Estimated by a model fitted to DFT

| Formula | Symmetry | Case | Functional | Remark | Result |
|---|---|---|---|---|---|
| 4H-SiC | - | Sc at a site normally held by Si with a single Sb atom replacing Si as its nearest neighbour | surrogate HSE06 | - | energy gain upon Sb_Si(+1) + Sc_Si(-1) → Sb_Si–Sc_Si(0) 0.34 eV |
| HfZrO4 | Pc | P in place of one Zr atom paired with a Fe_i interstitial, an ordered alloy | ML-predicted HSE06 | shallow levels aren't counted | +2/+1 transition level relative to the CBM (downward) 2.26 eV |
| ZrO2 | P21/c | Cr migration by the interstitial mechanism, monoclinic, charge 0 | ML-r2SCAN | - | migration barrier 2.42 eV |
| alpha-Al2O3 | - | Li_Al-Ta_Al complex | ML-estimated HSE06 | shallow levels aren't counted | 0/-1 charge-state transition energy above the VBM 5.66 eV |
| Si2N2O | Cmc21 | F interstitial [+1], orthorhombic | surrogate r2SCAN | - | energy barrier for diffusion (excluding formation) 1.26 eV |
| rock-salt MgO | - | I occupying one O site immediately neighbouring Ga at a site normally held by Mg | ML-estimated HSE06 | - | binding energy (positive if they attract) (Ga_Mg(-1) + I_O(+1) → Ga_Mg–I_O(0)) 1.37 eV |
| rhombohedral LaAlO3 | - | Y occupying one La site as a nearest neighbour of the Mg_La substitutional defect | ML-HSE06 | shallow levels aren't counted | transition level for +2/+1 relative to the VBM 0.18 eV |
| zircon, ZrSiO4 | - | Al on the Si site paired with Li on the Zr site | estimated HSE06 | shallow levels aren't counted | thermodynamic -1/-2 level above the valence band 1.39 eV |
| InP | F-43m | vacancy-mediated lutetium diffusion, zinc-blende, on In's site, paired with a vacancy of In, charge -3 | ML-estimated r2SCAN | - | energy barrier for diffusion (excluding formation) 1.71 eV |
| bulk hexagonal BN | - | nearest-neighbour pair of C at a site normally held by B and P at a site normally held by B | ML-estimated HSE06 | shallow levels aren't counted | +3/+2 ionization level above the VBM 1.36 eV |
| diamond | - | substitutional As on the C site with the Mn interstitial as its nearest neighbour | ML-estimated HSE06 | - | binding energy of the complex formed via As_C(+1) + Mn_i(+1) → As_C–Mn_i(+2) -0.65 eV |
| beta-Ga2O3 | - | nearest-neighbour pair of the Lu_Ga substitutional defect and a single C atom replacing O | ML-HSE06 | shallow levels aren't counted | location of ε(-1/-2) above the valence band edge 3.9 eV |